Task: estimate the ML-r2SCAN result for Sn$_3$Eu$_5$Ra$_5$Ge$_2$ (P1).
Answer: imaginary permittivity ε″ at 633 nm 12.9

Task: estimate the ML-r2SCAN result for Sr$_2$S$_4$InSn (P$\bar{3}$m1).
Answer: imaginary permittivity ε″ at 633 nm 2.1

Task: estimate the ML-r2SCAN result for PtZn$_4$Hf$_3$Sr$_3$ (I4mm).
Answer: imaginary permittivity ε″ at 633 nm 17.1

Q: What does ML-r2SCAN+rVV10 give for BiLaTe (I4/mmm)?
A: The imaginary permittivity ε″ at 633 nm is 5.2.

Task: estimate the ML-r2SCAN result for BiLu$_9$Mg$_2$ (P4/mmm).
Answer: imaginary permittivity ε″ at 633 nm 17.0

Task: estimate the ML-r2SCAN result for Zn$_8$Ga$_3$Ca (P3m1).
Answer: imaginary permittivity ε″ at 633 nm 32.3

Task: estimate the ML-r2SCAN result for TaLaVZr (F$\bar{4}$3m).
Answer: imaginary permittivity ε″ at 633 nm 21.7

Task: estimate the ML-r2SCAN result for Al2Co3Ni10Pd2Pt3 (P4/nmm).
Answer: imaginary permittivity ε″ at 633 nm 22.6

Q: What does ML-r2SCAN give for PdLa$_2$Mg (P4/mmm)?
A: The imaginary permittivity ε″ at 633 nm is 17.5.

Q: What does ML-r2SCAN+rVV10 give for Ti$_2$Te$_3$ (R$\bar{3}$)?
A: The imaginary permittivity ε″ at 633 nm is 10.3.

Task: estimate the ML-r2SCAN+rVV10 result for Ga$_{16}$Sb$_7$As$_7$N$_2$ (P4/m).
Answer: imaginary permittivity ε″ at 633 nm 7.9

Task: estimate the ML-r2SCAN result for Sr2NiIr3Sb4 (P-4m2).
Answer: imaginary permittivity ε″ at 633 nm 10.5